Estimated by a model fitted to DFT

Pt$_{3}$Si (11$\bar{1}$) on top of tetragonal PbTiO$_{3}$ (100) / ML-r2SCAN+rVV10 (remark: this method failed a lab check: work of separation) / interface separation energy: 1.45 J/m^2
I4/mcm Ta2Ni(110) on Pm-3m LuMg(100) / ML-r2SCAN+rVV10 / interface separation energy: 3.68 J/m^2
Ba$_{3}$P$_{4}$ (010) on top of ZrS$_{2}$ (0001) / ML-r2SCAN+rVV10 / interface separation energy: 0.66 J/m^2
Pt (100) on top of Bi$_{2}$TeO$_{6}$ (010) / ML-r2SCAN+rVV10 (remark: this method failed a lab check: work of separation) / interface separation energy: 1.78 J/m^2
Fm-3m Pt(110) on Pnnm CaBr2(010) / ML-r2SCAN+rVV10 (remark: this method failed a lab check: work of separation) / interface separation energy: 0.92 J/m^2
P63/mmc Os(0001) on P-3m1 Ta2C(01-11) / ML-r2SCAN+rVV10 / interface separation energy: 4.88 J/m^2
P6/mmm TaB2(10-11) on F-43m AlAs(110) / ML-r2SCAN+rVV10 (remark: this method failed a lab check: work of separation) / interface separation energy: 1.43 J/m^2
AgScO$_{2}$ (0001) on top of La$_{2}$Zr$_{2}$O$_{7}$ (110) / ML-r2SCAN+rVV10 / interface separation energy: 1.49 J/m^2
Gd$_{2}$BiO$_{2}$ (103) on top of Mn$_{3}$Ga (001) / ML-r2SCAN+rVV10 / interface separation energy: 2.08 J/m^2
Pt (110) on top of PtIn$_{2}$ (110) / ML-r2SCAN+rVV10 / interface separation energy: 3.26 J/m^2
CaTi$_{2}$O$_{4}$ (010) on top of CaCrO$_{4}$ (110) / ML-r2SCAN+rVV10 (remark: this method failed a lab check: work of separation) / interface separation energy: 2.5 J/m^2
Pt$_{2}$Si (112) on top of Fe$_{3}$O$_{4}$ (100) / ML-r2SCAN+rVV10 / interface separation energy: 1.85 J/m^2
P4mm BaTiO3(100) on P4/nmm LaCuOS(102) / ML-r2SCAN+rVV10 / interface separation energy: 1.51 J/m^2
Pnnm CrB4(001) on P21/m ZrSe3(001) / ML-r2SCAN+rVV10 (remark: this method failed a lab check: work of separation) / interface separation energy: 1.04 J/m^2
NbIr (101) on top of Ni$_{2}$Ge (100) / ML-r2SCAN+rVV10 / interface separation energy: 3.42 J/m^2
Ba$_{2}$TiO$_{4}$ (001) on top of Cu$_{2}$CdSiS$_{4}$ (010) / ML-r2SCAN+rVV10 / interface separation energy: 0.58 J/m^2
Ag$_{2}$BaGeS$_{4}$ (001) on top of CuGaO$_{2}$ (01$\bar{1}$2) / ML-r2SCAN+rVV10 / interface separation energy: 0.56 J/m^2
Pm-3n W(110) on Pnma GdAlO3(100) / ML-r2SCAN+rVV10 (remark: this method failed a lab check: work of separation) / interface separation energy: 2.7 J/m^2
YGa$_{2}$ (0001) on top of Pt (111) / ML-r2SCAN+rVV10 / interface separation energy: 4.52 J/m^2
Cu$_{2}$SnTe$_{3}$ (121) on top of Pd$_{3}$Sn (111) / ML-r2SCAN+rVV10 / interface separation energy: 1.49 J/m^2
Fe (110) on top of NdOCl (001) / ML-r2SCAN+rVV10 (remark: this method failed a lab check: work of separation) / interface separation energy: 0.64 J/m^2
Fm-3m Rh(100) on P-3m1 SrZn2As2(0001) / ML-r2SCAN+rVV10 (remark: this method failed a lab check: work of separation) / interface separation energy: 2.66 J/m^2
MoO$_{3}$ (100) on top of Cs$_{2}$S$_{3}$ (010) / ML-r2SCAN+rVV10 / interface separation energy: 0.57 J/m^2
Y$_{4}$C$_{5}$ (010) on top of CaH$_{2}$ (100) / ML-r2SCAN+rVV10 (remark: this method failed a lab check: work of separation) / interface separation energy: 1.89 J/m^2